Surrogate-model predictions

The O-Si pair (O_i–Si_Zn) in indium gallium zinc oxide (P2/m) (long-range-ordered alloy) was studied in surrogate HSE, where its association energy (positive if bound) for Fermi energy at mid-gap equals 0.15 eV.
The Ni-Na pair (NiSi–NaC) in 4H-carborundum (P6_3mc) was studied in ML-HSE, where its association energy (positive if bound) for Na_C (q = -1) + Ni_Si (q = -1) ⇌ (Na_C–Ni_Si) (q = -2) equals 1.54 eV.
The La-Al pair (LaZn–AlZn) in zinc-blende ZnS was studied in ML-estimated HSE, where its association energy (positive if bound) for Fermi energy at the valence band edge equals -0.28 eV.
Within surrogate HSE, the vanadium interstitial complexed with a substitutional Ga impurity at the Be site in wurtzite beryllia (P6_3mc) is found to have an association energy (positive if bound) for Ga_Be (q = -1) + vanadium_i (q = +1) ⇌ (Ga_Be–vanadium_i) (q = 0) of 2.55 eV.
Within surrogate HSE, the H-Mn pair (H_i–Mn_Hf) in hafnon (hafnium orthosilicate) is found to have an association energy (positive if bound) for Mn_Hf (q = -2) + H_i (q = -1) ⇌ (Mn_Hf–H_i) (q = -3) of -0.6 eV.
Within surrogate HSE, the vacancy-Y pair (VAl–YAl) in rhombohedral perovskite lanthanum aluminum oxide is found to have an association energy (positive if bound) for neutral defects of 0.47 eV.
The Br-Al pair (BrO–AlZr) in hafnium zirconate (Pc) (long-range-ordered alloy) was studied in ML-HSE, where its association energy (positive if bound) for Fermi energy at the conduction band edge equals 0.81 eV.
Within estimated HSE, the Ni-In pair (Ni_i–In_i) in ZB indium(III) phosphide is found to have an association energy (positive if bound) for Fermi energy at the conduction band edge of 0.37 eV.
Within ML-estimated HSE, P on Si's site next to Pd on Si's site in diamond cubic Si (Fd-3m) is found to have an association energy (positive if bound) for Fermi energy at the valence band edge of 0.14 eV.
Within ML-HSE, the Ga-Cl pair (GaO–ClO) in monoclinic zirconium oxide is found to have an association energy (positive if bound) for Cl_O (q = +1) + Ga_O (q = 0) ⇌ (Cl_O–Ga_O) (q = +1) of 0.63 eV.
Within ML-HSE, the Cu-As pair (CuAl–AsAl) in sapphire (aluminium oxide) is found to have an association energy (positive if bound) for neutral defects of 4.24 eV.
Within estimated HSE, the W-Be pair (WB–BeB) in c-boron nitride is found to have an association energy (positive if bound) for neutral defects of 5.27 eV.
Within ML-HSE, the Cl-C pair (ClO–CO) in c-indium sesquioxide is found to have an association energy (positive if bound) for C_O (q = +4) + Cl_O (q = +1) ⇌ (C_O–Cl_O) (q = +5) of -1.08 eV.
S on O's site next to interstitial Li in cubic Sc2O3 (Ia-3) was studied in estimated HSE, where its association energy (positive if bound) for S_O (q = 0) + Li_i (q = 0) ⇌ (S_O–Li_i) (q = 0) equals 0.32 eV.
Within ML-HSE, the Mo-B pair (MoGa–BGa) in wurtzite gallium(III) nitride (P6_3mc) is found to have an association energy (positive if bound) for B_Ga (q = 0) + Mo_Ga (q = 0) ⇌ (B_Ga–Mo_Ga) (q = 0) of 0.26 eV.
A vacancy of Hf next to interstitial Fe in HfO2 (Pca21) was studied in ML-predicted HSE, where its association energy (positive if bound) for V_Hf (q = -4) + Fe_i (q = +3) ⇌ (V_Hf–Fe_i) (q = -1) equals 4.88 eV.